Machine-learning estimates, not calculations

monoclinic NbTe2(10-1)/orthorhombic PdSi(011) stack by ML-predicted r2SCAN+rVV10 -> work of separation W_sep 0.7 J m-2
pyrite-type CuS2(110)/rock-salt KH(100) stack by ML-predicted r2SCAN+rVV10 (remark: this method failed a lab check: work of separation) -> work of separation W_sep 0.9 J m-2
orthorhombic PtGe2(110)/orthorhombic perovskite NaMgF3(010) stack by ML-predicted r2SCAN+rVV10 (remark: this method failed a lab check: work of separation) -> work of separation W_sep 0.3 J m-2
orthorhombic Ti3B4(001)/β-Ta2N(0001) stack by ML-predicted r2SCAN+rVV10 -> work of separation W_sep 4.2 J m-2
Fm-3m HfB12(110) on Fm-3m Ag(100) by ML-predicted r2SCAN+rVV10 -> work of separation W_sep 2.5 J m-2
P6/mmm TaB2(10-11) on I4/mcm KInTe2(110) by ML-predicted r2SCAN+rVV10 (remark: this method failed a lab check: work of separation) -> work of separation W_sep 1.1 J m-2
P-6m2 TaN(10-10) on Im-3m V(100) by ML-predicted r2SCAN+rVV10 -> work of separation W_sep 4.7 J m-2
α-MoB(001)/orthorhombic HfSi2(010) stack by ML-predicted r2SCAN+rVV10 -> work of separation W_sep 4 J m-2